Machine-learning estimates, not calculations

α-quartz SiO2, Be_Si-Hf_Si pair
functional: ML-estimated HSE06
remark: shallow levels aren't counted
distance of the +1/0 level below the conduction band: 7.72 eV

2H-WS2, complex of a Ga_S substitution and Y substituting for W
functional: estimated HSE06
remark: shallow levels aren't counted
ε(-1/-2) − E_V: 1.22 eV

corundum (Al2O3), complex of the Li_Al substitutional defect and the N_O substitutional defect at nearest-neighbour separation
functional: ML-predicted HSE06
remark: shallow levels aren't counted
position of the -1/-2 level above the VBM: 2.58 eV

zinc-blende SiGe (F-43m), single C atom replacing Ge as a nearest neighbour of the As-on-Si substitution, an ordered alloy
functional: ML-estimated HSE06
remark: shallow levels aren't counted
0/-1 ionization level above the VBM: 0.91 eV

zinc-blende GaP, W on the Ga site next to an extra, interstitial Cu atom
functional: estimated HSE06
remark: shallow levels aren't counted
E(+2/+1) − E_VBM: 1.02 eV

wurtzite GaN, Mg_Ga substitution beside copper in place of one gallium atom
functional: estimated HSE06
remark: shallow levels aren't counted
transition level for -1/-2 relative to the VBM: 1.12 eV

ZnSe (F-43m), vacancy-mediated arsenic diffusion, zinc-blende, on Zn's site, paired with a vacancy of Zn, charge +1
functional: ML-estimated HSE06
activation energy for migration: 2.1 eV

Hf0.5Zr0.5O2 in hafnia's polar orthorhombic form, with Hf and Zr in alternate (001) planes, nearest-neighbour pair of Al substituting for Zr and a vacancy on the Hf sublattice
functional: ML-predicted HSE06
binding energy (positive if they attract) (Al_Zr(-1) + v_Hf(-4) → Al_Zr–v_Hf(-5)): -0.07 eV

anatase TiO2, complex of C substituting for O and Ge substituting for Ti
functional: surrogate HSE06
binding energy of the complex formed via C_O(+4) + Ge_Ti(0) → C_O–Ge_Ti(+4): 0.76 eV

3C-SiC (F-43m), nearest-neighbor pair of S replacing a C atom and P in place of one Si atom
functional: ML-estimated HSE06
binding energy (positive if they attract) (Fermi level at the conduction band's bottom): -0.18 eV

monoclinic Ga2O3, N at an O site paired with an O_i interstitial
functional: estimated HSE06
binding energy of the neutral pair: 0.65 eV

alpha-tin monoxide (P4/nmm), vanadium interstitial paired with tungsten at the tin position
functional: estimated DFT-HSE06
remark: shallow levels aren't counted
charge-state transition level (2+/+) referenced to the VBM: 0.37 eV